About these data: all values are estimated by a machine-learned model of the named method and are neither calculated nor measured. Some random noise has been added.

Based on estimated HSE, the binding energy (positive if they attract) (between neutral defects) for Ba on C's site next to interstitial Al in C (Fd-3m) is estimated at 4.08 eV.
For a system consisting of Ti-terminated Ti5Si3(0001) (Mn5Si3 type) coated with Sr(001), with an amount of sulfur equivalent to 1.62 ML at the boundary (remark: this method has passed no lab check, and failed one on pairs that react), the estimated r2SCAN+rVV10 relaxed work of separation (impurity left on the energetically preferred surface) is about 1.06 J m⁻².
At the estimated r²SCAN level, the relaxed separation energy per unit area for the Ir(111)/RuO2(110) (rutile type) junction incorporating 3.8 atoms of chlorine per square nanometre (remark: not checked against measurements) is 0.4 J m⁻².
Method: estimated r²SCAN; property: relaxed separation work; structure: the Ta(110)/AlF3(11-20) (rhombohedral trifluoride type) boundary decorated with 3/4 ML of boron (remark: not checked against measurements); value: 0.08 J m⁻².
Q: What is the estimated HSE complex binding energy (neutral defects, > 0 is attractive) for Ba on Si's site next to Cu on Si's site in diamond cubic Si (Fd-3m)? A: 1.9 eV.
For the complex formed by silver in an interstitial position and hydrogen in an interstitial position in rutile (titanium dioxide), the estimated HSE pairing energy for neutral defects (energy cost of separating the pair) is about 0.6 eV.
The relaxed adhesion energy (work per area to split the interface, minimized over which surface keeps the impurity) obtained with estimated r2SCAN+rVV10 for Ti(0001) in contact with HfC(001) (rock salt type) across an interface containing 3.7 atoms of hydrogen per square nanometre (remark: this method has passed no lab check, and failed one on pairs that react) is 3.00 J m⁻².
The estimated r²SCAN prediction for the dopant segregation energy (best interface site relative to the semiconductor interior, negative if the interface is preferred) of Al (fcc) on Si(111) with tellurium on the Si sublattice at the interface (remark: an idealized interface) is about -1.6 eV.
For one tungsten atom in an interstitial position at an interface site in the Au/Si(110) stack (remark: an idealized interface), the segregation energy at the estimated r²SCAN level of theory is -1.32 eV.
For the V(In)–Bi(In) complex in cubic In2O3, the binding energy (positive if they attract) (between neutral defects) expected from estimated HSE is about 3.40 eV.
Checked the estimated r²SCAN segregation energy per dopant atom for magnesium occupying one Si site at the Si(111) face beneath a layer of PtSn (remark: an idealized interface) and got about -3.4 eV.
The interfacial segregation energy obtained with estimated r²SCAN for the V4As3/Si(111) heterointerface hosting one copper atom in an interstitial position (remark: an idealized interface) is -1.5 eV.
